Estimated by a model fitted to DFT

formula; functional; remark; work of separation [J/m²]
F-43m ZnTe(110) on Fm-3m MgS(100); ML-predicted r²SCAN+rVV10; -; 0.2
Ga2Te5(100) [I4/m]/KYS2(0001) [R-3m]; ML-predicted r²SCAN+rVV10; -; 0.3
Rh(111) in contact with rock salt-type TaC(110); ML-predicted r²SCAN+rVV10; this method has passed no lab check, and failed one on pairs that react; 5.3
Nb5N6(10-12) [P63/mcm]/Fe2B(101) [I4/mcm]; ML-predicted r²SCAN+rVV10; -; 3.3
Pd(111) in contact with ruthenium diboride-type OsB2(110); ML-predicted r²SCAN+rVV10; this method has passed no lab check, and failed one on pairs that react; 3.9
Pd(001) in contact with wolframite-type MgWO4(010); ML-predicted r²SCAN+rVV10; this method failed a lab check: a work of adhesion's change between two substrates; 0.8
Ti(0001) [P63/mmc]/LiRhO2(10-14) [R-3m]; ML-predicted r²SCAN+rVV10; this method failed a lab check: work of separation; 5.8
NiGe(001) [Pnma]/ScTaO4(010) [P2/c]; ML-predicted r²SCAN+rVV10; this method failed a lab check: work of separation; 0.7
Ru5Si3(010) [Pbam]/K(100) [Im-3m]; ML-predicted r²SCAN+rVV10; -; 1.3
Ni3C(01-12) [R-3c]/CoAl(110) [Pm-3m]; ML-predicted r²SCAN+rVV10; -; 4.3
PdGa(110) [P213]/ZnWO4(010) [P2/c]; ML-predicted r²SCAN+rVV10; this method failed a lab check: work of separation; 0.8
Au(001) in contact with X2 oxyorthosilicate-type Y2SiO5(001); ML-predicted r²SCAN+rVV10; this method failed a lab check: a work of adhesion's change between two substrates; 0.9